Machine-learning estimates, not calculations

compound	method	remark	interfacial work of separation [J m-2]
WC-type MoP(101̄1)/cubic ZrMo₂(110) stack	ML-r²SCAN+rVV10	-	4.5
zinc-blende AlSb(110)/orthorhombic RuSb₂(010) stack	ML-r²SCAN+rVV10	-	1.4
L21 Co₂MnAl(110)/orthorhombic Ca₃GeO(121) stack	ML-r²SCAN+rVV10	this method failed a lab check: work of separation	1.6
cubic HfB₁₂(111)/hexagonal MoSe₂(0001) stack	ML-r²SCAN+rVV10	this method failed a lab check: work of separation	0.6